Estimated by a model fitted to DFT

{"formula": "tetragonal strontium titanium trioxide", "sg": "I4/mcm, #140", "case": "Fe-Fe pair (Fe_Ti–Fe_Sr)", "xc": "ML-hybrid DFT (HSE06)", "binding energy (positive if they attract) (Fe_Sr(+1) + Fe_Ti(+1) + h⁺ → Fe_Sr–Fe_Ti(+3)) [eV]": 0.15}